Surrogate-model predictions

| formula | method | remark | work of separation [J/m²] |
|---|---|---|---|
| Ba4As2O (001)/CsAuCl3 (001) junction | ML-predicted r2SCAN+rVV10 | - | 0.64 |
| InAs (110)/RbI (110) junction | ML-predicted r2SCAN+rVV10 | - | 0.26 |
| TaN (10-10) [P-6m2]/monoclinic MoO2 (010) junction | ML-predicted r2SCAN+rVV10 | - | 1.24 |
| Nb2Se (001)/CaWO4 (101) junction | ML-predicted r2SCAN+rVV10 | this method failed a lab check: work of separation | 0.64 |
| FeNi (101)/ZrSiO4 (100) junction | ML-predicted r2SCAN+rVV10 | this method failed a lab check: work of separation | 1.12 |
| Im-3m Ta(100) on P21/m TaS3(10-2) | ML-predicted r2SCAN+rVV10 | - | 3.22 |
| Fd-3m Fe3O4(110) on Fd-3m Mg2GeO4(110) | ML-predicted r2SCAN+rVV10 | this method failed a lab check: work of separation | 2.77 |
| ZrTe3 (001)/Bi2Al4O9 (010) junction | ML-predicted r2SCAN+rVV10 | this method failed a lab check: work of separation | 0.2 |